ML-r2SCAN with HSE06 band edges gives a V_Ca center in orthorhombic Ca2Nb2O7 [Pna21] (remark: further charges may be stable) a transition level ε(0/+) measured from the VBM of 1.3 eV.
ML-DD-RSH-CAM predicts that O vacancy in Cd3TeO5 [P3121] (remark: further charges may be stable) has a transition level ε(0/+) measured from the VBM of 2.4 eV.
ML-r2SCAN+rVV10 with HSE06 band edges predicts that a Sm_Li center in rhombohedral Li4RaAs2 [R-3m] (remark: further charges may be stable; 4f levels left out) has a transition level ε(0/+) measured from the VBM of 1.3 eV.
ML-HSE06 predicts that a Sb_Se center in triclinic SbPSe4 [P-1] (remark: further charges may be stable) has a transition level ε(0/+) measured from the VBM of 0.8 eV.
ML-HSE06 gives a Gd_Ca center in monoclinic CaAl2O4 [P21/m] (remark: further charges may be stable; 4f levels left out) a transition level ε(0/+) measured from the VBM of 6.2 eV.
ML-HSE06 predicts that a N_O center in rhombohedral LaVW2O10 [R3] (remark: further charges may be stable) has a transition level ε(0/+) measured from the VBM of 1.6 eV.
ML-HSE06 gives Rh on Zn's site in Zn2SnGeN4 [Pmn21] (remark: further charges may be stable) a transition level ε(0/+) measured from the VBM of 1.3 eV.
ML-r2SCAN with HSE06 band edges predicts that an I_Se center in orthorhombic PtSnSe [Pca21] (remark: further charges may be stable) has a transition level ε(0/+) measured from the VBM of 0.6 eV.
ML-DD-RSH-CAM predicts that a La_Sr center in double perovskite Sr2YSbO6 (remark: further charges may be stable) has a transition level ε(0/+) measured from the VBM of 6.5 eV.
ML-r2SCAN with HSE06 band edges predicts that S on O's site in BaGa2Si2O8 [C2/c] (remark: further charges may be stable) has a transition level ε(0/+) measured from the VBM of 1.5 eV.
ML-HSE06 gives a F_O center in triclinic Cu2WO4 [P-1] (remark: further charges may be stable) a transition level ε(0/+) measured from the VBM of 1.2 eV.
ML-r2SCAN with HSE06 band edges predicts that a Cl_S center in tetragonal Sm2Ti2O5S2 [I4/mmm] (remark: further charges may be stable; 4f levels left out) has a transition level ε(0/+) measured from the VBM of 2.0 eV.
ML-r2SCAN with HSE06 band edges gives N on O's site in WO3 [Pbcn] (remark: further charges may be stable) a transition level ε(0/+) measured from the VBM of 1.0 eV.
ML-HSE06 gives a Ce_Zr center in tetragonal SrCaZr3IrO11 [P-4] (remark: further charges may be stable) a transition level ε(0/+) measured from the VBM of 0.5 eV.
ML-r2SCAN with HSE06 band edges predicts that a Ge_Be center in hexagonal BaBeGeO4 [P63] (remark: further charges may be stable) has a transition level ε(0/+) measured from the VBM of 3.4 eV.
ML-HSE06 predicts that N vacancy in C5H8N2O5 [P-1] (remark: further charges may be stable) has a transition level ε(0/+) measured from the VBM of 1.6 eV.
ML-HSE06 predicts that a Ba_Cs center in tetragonal Cs3ZnH5 [I4/mcm] (remark: further charges may be stable) has a transition level ε(0/+) measured from the VBM of 3.4 eV.
ML-r2SCAN with HSE06 band edges predicts that B on O's site in Ba3PbTa2O9 [P-3m1] (remark: further charges may be stable) has a transition level ε(0/+) measured from the VBM of 1.9 eV.
ML-r2SCAN+rVV10 with HSE06 band edges gives a Si_Al center in hexagonal AlSb [P63mc] (remark: further charges may be stable) a transition level ε(0/+) measured from the VBM of 1.3 eV.
ML-DD-RSH-CAM predicts that a Cu_i center in orthorhombic ZnSn2O5 [Cmcm] (remark: further charges may be stable) has a transition level ε(0/+) measured from the VBM of 4.3 eV.
ML-r2SCAN+rVV10 with HSE06 band edges predicts that interstitial Bi in Bi2MnTe4 [R-3m] (remark: further charges may be stable) has a transition level ε(0/+) measured from the VBM of 1.0 eV.
ML-r2SCAN with HSE06 band edges predicts that a Nb_Sn center in orthorhombic K2SnO3 [Cmcm] (remark: further charges may be stable) has a transition level ε(0/+) measured from the VBM of 3.5 eV.
ML-r2SCAN+rVV10 with HSE06 band edges gives Ni on Rh's site in BaRh2O4 [C2/m] (remark: further charges may be stable) a transition level ε(0/+) measured from the VBM of 0.6 eV.
ML-r2SCAN with HSE06 band edges predicts that a Ga_Sr center in monoclinic Sr3Ga2P4 [C2/c] (remark: further charges may be stable) has a transition level ε(0/+) measured from the VBM of 0.6 eV.